Provenance: each value below was estimated by a machine-learned model emulating the named method, and none was calculated or measured. Some random noise has been added.

For substitutional Au as a nearest neighbour of a single Pt interstitial in Ge (Fd-3m) (remark: all defects neutral), the estimated HSE06 defect-pair binding energy is about 1.4 eV.
For a monovacancy with one S substituted in its first shell in Ge (Fd-3m) after capturing the Ni_i defect, the estimated HSE06 trapping energy (energy released when the neutral cluster binds one more neutral interstitial) is about 3.02 eV.
In this work, the pair binding energy (energy of the isolated neutral defects minus that of the neutral pair) for one Pd atom in place of a host Si atom and the Sc_Ge substitutional defect side by side in SiGe, ordered as zinc blende (the real alloy is random) at the estimated HSE06 level is about 2.1 eV.
The estimated HSE06 result for the total binding energy (neutral cluster relative to all its separate neutral parts, positive if bound) of the dopant-decorated vacancy GeBi2V in Si is 4.3 eV.
Note that the estimated HSE06 neutral binding energy (referenced to the two isolated neutral defects, positive if pairing is favoured) for Fe at a site normally held by Si next to one W atom in place of a host Si atom in SiGe is 0.5 eV.
This section concerns the first-neighbour pair formed by a single Na interstitial and substitutional Al on the Ge site in SiGe, ordered as zinc blende (the real alloy is random), whose pair binding energy (neutral charge states, negative if unbound) in estimated HSE06 is 1.01 eV.
The trapping energy (energy released when the neutral cluster binds one more neutral interstitial) that estimated HSE06 assigns to the defect in silicon made by adding a single Ag interstitial to a vacant site bordered by four Te in substitutional positions is 1.2 eV.
As for interstitial Au and Nb at an interstitial site on neighbouring sites in Si, the association energy (energy released on pairing, with all species neutral) with estimated HSE06 comes out at about 0.70 eV.
For germanium containing an interstitial Co atom attached to the vacancy-centred SnV cluster, we find the estimated HSE06 incremental binding energy (separate cluster and interstitial minus the combined complex, all neutral) to be about 3.1 eV.
Within estimated HSE06, the sequential binding energy (energy with which the preformed neutral cluster holds one further neutral interstitial) for the H interstitial attached to a vacant site bordered by two Si in substitutional positions in germanium comes to 2.1 eV.
The estimated HSE06 trap binding energy (last interstitial only, all species neutral, positive if trapped) for the defect in silicon made by adding interstitial Cl to a monovacancy with three B substituted in its first shell is 5.5 eV.
